Surrogate-model predictions

| Formula | Method | Remark | Result |
|---|---|---|---|
| Ru<sub>2</sub>Si(001) (Pnma) on Ac(111) (Fm-3m) | surrogate r2SCAN+rVV10 | - | work of separation per unit area 3.3 J/m2 |
| Sn(100) in contact with Zr-terminated orthorhombic perovskite-type CaZrO<sub>3</sub>(010) | surrogate r2SCAN+rVV10 | this method failed a lab check: a work of adhesion's change between two substrates | interface separation energy 0.7 J/m2 |